Surrogate-model predictions for possibly hypothetical materials (not calculations)

We ran an ML model of the study of adsorption in HSE06 (starting from r2SCAN's structures) on the (11-23) surface of Ba9Y4B2O18 in P63/mmc and found that its fluorine adsorption energy calculated with the HSE06 hybrid functional is -1.13 eV.

We ran an ML model of the study of adsorption in HSE06 (starting from r2SCAN's structures) on the (1 3 0) Nb₃SiC surface in Cmcm and found that its E_ads of HCOO (HSE06) is -2.71 eV.

We ran ML-r2SCAN on the (2 1 0) Hg₂Ag₂Fe₅Al₅B₂ surface in P4/n and found that its r2SCAN-calculated nitrogen adsorption energy ΔE_N is -0.85 eV.

We ran ML-RPBE on the (0001) PtPd₃ surface in P6̄m2 and found that its nitrogen adsorption energy calculated with the RPBE functional is 0.44 eV.

We ran ML-RPBE on the (1 0 0) SnGaSr₂ surface in P2₁/m and found that its nitrogen adsorption energy calculated with the RPBE functional is -0.29 eV.

When the (011̄5) PtTi₂C surface in R3̄m is calculated with an ML model of the study of adsorption in HSE06+D4 (starting from r2SCAN's structures), the energy of adsorption of sulfur from D4-corrected HSE06 is -3.02 eV.

We ran an ML model of the study of adsorption in HSE06 (starting from r2SCAN's structures) on the (0 1 0) HfCuY₂O₆ surface in Pbcn and found that its E_ads of CO (HSE06) is -0.66 eV.

When the (0 1 1) Al₂MgS₄ surface in Cccm is calculated with an ML model of the study of adsorption in HSE06+D4 (starting from r2SCAN's structures), the energy of adsorption of sulfur from D4-corrected HSE06 is 0.53 eV.

When the (112) surface of ScTiAl2Pd2Pt4 in P4/nmm is calculated with an ML model of the study of adsorption in HSE06 (starting from r2SCAN's structures), the E_ads of CO (HSE06) is -1.58 eV.

When the (10-10) surface of Mn3SnAs2 in P63/mmc is calculated with ML-RPBE, the chlorine adsorption energy calculated with the RPBE functional is -1.04 eV.

When the (0 2 1) Nb₃AsN surface in Cmcm is calculated with ML-r2SCAN, the CH₃ adsorption energy (r2SCAN) is -0.29 eV.

We ran an ML model of the study of adsorption in HSE06+D4 (starting from r2SCAN's structures) on the (010) surface of SiZrO4 in P2/c and found that its energy of adsorption of hydrogen from D4-corrected HSE06 is 1.20 eV.